Throughout this document, values are a machine-learned model's estimates of what the named functional would produce, not calculations or measurements. Some random noise has been added.

We consider the In_Ge substitutional defect in the interfacial region of Ni2B (relaxed from COD 1511265)/Ge(111) (remark: an idealized interface), for which the estimated r2SCAN bulk-to-interface segregation energy is -0.4 eV.
For P on a host lattice site at the plane of contact between TiCu and Si(001) (remark: an idealized interface), the interface segregation energy expected from estimated r2SCAN is about -1.3 eV.
According to estimated r2SCAN, the dopant segregation energy (best interface site relative to the semiconductor interior, negative if the interface is preferred) for one Cr atom in an interstitial position in the interfacial region of Ti (hcp)/Ge(110) (remark: an idealized interface) equals -3.4 eV.
Density functional theory with estimated r2SCAN puts the segregation energy per atom (most stable interface position minus a position inside the semiconductor) for one Sn atom in place of a host Si atom at the interface between VGe2 and SiGe(110) (remark: an idealized interface) at -0.03 eV.
For substitutional S at the plane of contact between Na and Si(001) (remark: an idealized interface), estimated r2SCAN gives the interface segregation energy as -2.94 eV.
This section concerns an extra Pd atom between lattice sites at the junction of amorphous Ta0.6Si0.4O2.3 and Si(001) (remark: an idealized interface; a learned potential made the glass), whose interface segregation energy in estimated r2SCAN is -0.2 eV.
Estimated r2SCAN puts the interfacial segregation energy (energy at the preferred interface site, taking the semiconductor interior as zero) for the In-on-Si substitution placed at the AuAl2-on-Si(001) interface (remark: an idealized interface) at -1.27 eV.
The short answer is that the estimated r2SCAN segregation energy (energy change on moving the dopant from inside the semiconductor to its most stable interface site) for the V5Si3 (relaxed from COD 1539602)/SiGe(001) interface with substitutional In on the Si site (remark: an idealized interface) is -0.29 eV.
The bulk-to-interface transfer energy (dopant energy at the best interface site minus that in the semiconductor) for an interstitial H atom at the plane of contact between Ni3Ge (Cu3Au type) and Si(001) (remark: an idealized interface), according to estimated r2SCAN, is about -1.0 eV.
Note that the estimated r2SCAN segregation energy per atom (most stable interface position minus a position inside the semiconductor) for a single N atom replacing Ge placed at the Pt2Ge-on-Ge(111) interface (remark: an idealized interface) is -0.66 eV.
We consider substitutional C at the Ge(111) face beneath a layer of Nb (remark: an idealized interface), for which the estimated r2SCAN segregation energy (energy change on moving the dopant from inside the semiconductor to its most stable interface site) is -1.6 eV.
We consider one Sb atom in place of a host Si atom at the buried interface of Sc2Pt-covered Si(001) (remark: an idealized interface), for which the estimated r2SCAN segregation energy (energy change on moving the dopant from inside the semiconductor to its most stable interface site) is about -0.5 eV.
